Estimated by a model fitted to DFT

Rh2P(100) on a ScAl3(100) substrate by ML-r2SCAN+rVV10 -> work of interfacial separation 6.2 J/m2
MnAs(10-10) on a Tm(10-11) substrate by ML-r2SCAN+rVV10 -> work of interfacial separation 2.8 J/m2
bcc W(110) on a Mo2C(010) substrate by ML-r2SCAN+rVV10 -> work of interfacial separation 5.4 J/m2
ScS(100) on a CdO(100) substrate by ML-r2SCAN+rVV10 (remark: this method failed a lab check: work of separation) -> work of interfacial separation 2.2 J/m2
Fm-3m CaF2(111) on C2/c BiVO4(11-1) by ML-r2SCAN+rVV10 -> work of interfacial separation 0.5 J/m2
Au(001) on top of MoB2(01−12) by ML-r2SCAN+rVV10 (remark: this method has passed no lab check, and failed one on pairs that react) -> work of separation (WoS) 3 J/m2
P213 RuSi(100) on Fm-3m CdO(100) by ML-r2SCAN+rVV10 -> work of interfacial separation 2.2 J/m2
I4/mcm Nb5Si3(110) on P-3m1 AgScSe2(10-12) by ML-r2SCAN+rVV10 (remark: this method failed a lab check: work of separation) -> work of interfacial separation 2.3 J/m2
Ag(111) on an In(001) substrate by ML-r2SCAN+rVV10 -> work of interfacial separation 1.6 J/m2
tetragonal GeO2(110) on a BeTe(110) substrate by ML-r2SCAN+rVV10 -> work of interfacial separation 0.6 J/m2
I4/mcm Cr5B3(112) on P63/mmc WB2(10-12) by ML-r2SCAN+rVV10 -> work of interfacial separation 5.3 J/m2
Ru(0001) on top of Ti-ended Ti2AlN(0001) by ML-r2SCAN+rVV10 (remark: this method has passed no lab check, and failed one on pairs that react) -> work of separation (WoS) 5.9 J/m2
Li(111) on a SrF2(111) substrate by ML-r2SCAN+rVV10 (remark: this method failed a lab check: work of separation) -> work of interfacial separation 0.7 J/m2
MoSi2(110) on an InS(010) substrate by ML-r2SCAN+rVV10 (remark: this method failed a lab check: work of separation) -> work of interfacial separation 1.6 J/m2
Na(110) on Ga2O3(0001) (corundum structure) by ML-r2SCAN+rVV10 (remark: this method failed a lab check: a work of adhesion's change between two substrates) -> work of separation (WoS) 1.5 J/m2
RuAl(100) on a BaS3(100) substrate by ML-r2SCAN+rVV10 (remark: this method failed a lab check: work of separation) -> work of interfacial separation 3.5 J/m2
Mg(0001) on a ZrSe2(0001) substrate by ML-r2SCAN+rVV10 (remark: this method failed a lab check: work of separation) -> work of interfacial separation 0.7 J/m2
Cu(001) on top of Nb-ended Nb2AlC(0001) by ML-r2SCAN+rVV10 (remark: this method has passed no lab check, and failed one on pairs that react) -> work of separation (WoS) 4.5 J/m2
NiAl(110) on top of Sr-ended SrVO3(001) by ML-r2SCAN+rVV10 (remark: this method has passed no lab check, and failed one on pairs that react) -> work of separation (WoS) 1 J/m2
NbRh3(111) on a TiH2(101) substrate by ML-r2SCAN+rVV10 -> work of interfacial separation 3.4 J/m2
Pd(111) on a Ni(100) substrate by ML-r2SCAN+rVV10 -> work of interfacial separation 4.4 J/m2
Mg(0001) on Pd-ended PdCoO2(0001) (delafossite structure) by ML-r2SCAN+rVV10 (remark: this method has passed no lab check, and failed one on pairs that react) -> work of separation (WoS) 3.8 J/m2
YSi(001) on a SrCN2(01-12) substrate by ML-r2SCAN+rVV10 (remark: this method failed a lab check: work of separation) -> work of interfacial separation 1.1 J/m2
Li(111) on a tetragonal MoO2(100) substrate by ML-r2SCAN+rVV10 -> work of interfacial separation 2.5 J/m2
Ta3AlC2(0001) on a GeS(100) substrate by ML-r2SCAN+rVV10 (remark: this method failed a lab check: work of separation) -> work of interfacial separation 2.7 J/m2
Sc5Si3(0001) on a Pd(111) substrate by ML-r2SCAN+rVV10 -> work of interfacial separation 4.2 J/m2
HgCdO2(100) on an InOF(011) substrate by ML-r2SCAN+rVV10 -> work of interfacial separation 1.2 J/m2
Sn(100) on an As2SO6(001) substrate by ML-r2SCAN+rVV10 (remark: this method failed a lab check: work of separation) -> work of interfacial separation 0.3 J/m2
P63/mmc Pt2B(0001) on P63/mmc Na3Sb(10-10) by ML-r2SCAN+rVV10 (remark: this method failed a lab check: work of separation) -> work of interfacial separation 1.5 J/m2
I-4 Zr3Te(100) on Fm-3m HoS(100) by ML-r2SCAN+rVV10 -> work of interfacial separation 1.7 J/m2
I4/mmm TaNi2(001) on P-6m2 GaSe(0001) by ML-r2SCAN+rVV10 (remark: this method failed a lab check: work of separation) -> work of interfacial separation 1.2 J/m2
Fm-3m Ca(100) on I4/mmm TaNi2(110) by ML-r2SCAN+rVV10 -> work of interfacial separation 2.4 J/m2